Estimates, from a fitted model

# ML-estimated volume per atom [Å³]; ML-estimated coefficient of thermal conductivity [W/(cm K)]; ML-estimated bulk modulus B [GPa]
NaLiTiSi2 (Pbcm): 17.9 0.0403 52
LiNiF3: 10.0 0.0429 83
Mg0.49V0.029Fe0.454Ti0.027O: 10.1 0.063 158
C7H10O4Se0.7S1.3: 10.3 0.0176 13.6
Rb4MnAs2Se8: 32 0.0073 17.0
SrYCo2O5 (P4/mmm): 11.9 0.0313 129
Zr13Ni3Sn10: 21 0.085 114
Sr2Ca2SbAuO: 26 0.0125 49.6
CaH6C4I2N2 (Cmcm): 16.0 0.0183 13.3
NdH3(SeO2)3: 13.9 0.0144 38.4
Ba3Mn7C4Br2O13: 15.1 0.0173 64
Na6Ge2O7: 13.8 0.0326 54
HgTiHO3: 12.5 0.0122 64
Cs0.98Rb0.02PSO2: 24 0.0120 12.9
Pr2Fe12Si7: 13.5 0.062 149
PdRuMnSn: 15.6 0.190 153